Machine-learning estimates, not calculations

4H-CSi, B incorporated on the Si sublattice neighboring Be incorporated on the C sublattice by ML-predicted HSE -> pairing energy (neutral pair from neutral constituents, energy released on pairing) 2.02 eV
quartz (O2Si) (P3221), Fe incorporated on the Si sublattice neighboring Zn incorporated on the Si sublattice by surrogate HSE -> pairing energy (EF = Ev + Eg/2, energy released on pairing) -0.99 eV
zircon-type O4SiZr, Al incorporated on the Si sublattice neighboring Ge incorporated on the Zr sublattice by ML-predicted HSE -> pairing energy ((Al_Si–Ge_Zr)[3−] from Al_Si[−] + Ge_Zr[2−], energy released on pairing) -0.43 eV
wurtzite GaN (P63mc), interstitial H next to interstitial O by ML-predicted HSE -> pairing energy ((H_i–O_i)[+] from H_i[+] + O_i[0], energy released on pairing) 0.94 eV
monoclinic O2Zr, Mg incorporated on the Zr sublattice neighboring Si incorporated on the O sublattice by ML-estimated HSE -> pairing energy ((Mg_Zr–Si_O)[4+] from Mg_Zr[2−] + Si_O[6+], energy released on pairing) 3.84 eV
rutile O2Sn, Al incorporated on the Sn sublattice neighboring Mg incorporated on the Sn sublattice by estimated HSE -> pairing energy ((Al_Sn–Mg_Sn)[+] from Al_Sn[0] + Mg_Sn[+], energy released on pairing) 1.01 eV
ordered Hf0.5Zr0.5O2 (Pc), Sc incorporated on the Hf sublattice neighboring the Zr vacancy, alloy with ordered site occupancy by ML-HSE -> pairing energy ((Sc_Hf–V_Zr)[−] from Sc_Hf[−] + V_Zr[0], energy released on pairing) 0.35 eV
OZn, N incorporated on the O sublattice neighboring interstitial N by surrogate HSE -> pairing energy ((N_O–N_i)[3+] from N_O[+] + N_i[2+], energy released on pairing) 2.12 eV